Machine-learning estimates, not calculations

surrogate HSE06 run on germanium, complex of Si substituting for Ge and a Na atom at an interstitial site finished: fixed-charge binding energy for Si_Ge(0) + Na_i(+1) → Si_Ge–Na_i(+1) = -0.01 eV
ML-predicted HSE06 run on CuAu-I ordered InGaAs2 (P-4m2), Be substituting for Ga paired with a Mg atom occupying a Ga site, an ordered alloy finished: charge-neutral pair binding energy = 0 eV
estimated HSE06 run on zinc-blende CdTe, nearest-neighbour pair of substitutional W on the Cd site and the Sn_Cd substitutional defect finished: binding energy for E_F pinned at the valence band's top = -0.9 eV
ML-estimated HSE06 run on baddeleyite (ZrO2), N at an O site next to Si replacing an O atom (remark: shallow levels aren't counted) finished: thermodynamic charge transition level (+3/+1) from the valence band = 3.03 eV